## Pna21 MgSiN2(100) on F-43m InP(100), fit 2
ML-r2SCAN+rVV10 with HSE06 band edges results
conduction band lineup (MgSiN₂ measured from InP): 2.8 eV